Estimated by a model fitted to DFT

Task: estimate the surrogate HSE06 hybrid DFT result for an iron–manganese defect pair (Feᵢ–Mnᵢ) in Ga1 P1.
Answer: E_b for (Feᵢ-Mnᵢ)²⁺ formed from Feᵢ⁺ + Mnᵢ⁺ (positive means attraction) 0.08 eV

Q: What does surrogate HSE06 hybrid DFT give for a hafnium–lutetium defect pair (Hf_Si–Lu_Si) in beta-Si₃N₄ (P6₃/m)?
A: The E_b for (Hf_Si-Lu_Si)⁺ formed from Hf_Si⁰ + Lu_Si⁺ (positive means attraction) is 0.38 eV.

Task: estimate the estimated HSE06 hybrid DFT result for Ga on Zn's site next to interstitial Cl in wurtzite ZnO (P63mc).
Answer: E_b for Fermi level in the middle of the gap (positive means attraction) -0.65 eV

Q: What does ML-HSE06 hybrid DFT give for a carbon–magnesium defect pair (C_O–Mg_Hf) in hafnon (HfSiO₄)?
A: The E_b for (C_O-Mg_Hf)⁺ formed from C_O³⁺ + Mg_Hf²⁻ (positive means attraction) is 3.35 eV.